Properties predicted by machine learning for possibly hypothetical materials (not simulated directly).

We ran ML-r²SCAN+rVV10 on a film of Cd(0001) on TiO2-terminated SrTiO3(001) (remark: this method failed a lab check) and found that its interface separation energy is 0.66 J/m2.
We ran ML-r²SCAN+rVV10 on a film of Nb(110) on NiSi2(111) (remark: this method failed a lab check) and found that its interface separation energy is 3.80 J/m2.
When a film of Al(111) on Sc2Si2O7(110) is calculated with ML-r²SCAN+rVV10 (remark: this method failed a lab check), the interface separation energy is 0.68 J/m2.
When Ni(001) on N-ended Ta2N(−12−11) (ε-Fe2N structure) is calculated with ML-r²SCAN+rVV10 (remark: this method failed a lab check), the interface separation energy is 4.02 J/m2.